Properties predicted by machine learning (not first-principles results):

Fe14MoPd2Pt7 in C2/m, No. 12 by ML-r²SCAN → reflectance at a wavelength of 650 nm 60.5 %
Mg2BaN2 in P-3m1, No. 164, at 300 K by ML-r²SCAN → κph with boundary scattering for 100 nm grains 3.64 W/(m·K)
Zr5CuAs3 in P6_3/mcm, No. 193 by ML-r²SCAN → ρλ 22.1 ×10⁻¹⁶ Ω m²
GaAs2Se in P2_1/m, No. 11 by ML-r²SCAN+rVV10 → solar absorptivity of the opaque material 59.4 %